Estimates for ideal, clean interfaces

According to ML-r2SCAN+rVV10, cubic Co2MnAl (100) on a cubic NbC (100) substrate has a work of separation of 3.2 J/m².

At the ML-r2SCAN+rVV10 level, cubic GaP (100) on a tetragonal Sr2TiO4 (001) substrate shows a work of separation of 1.2 J/m².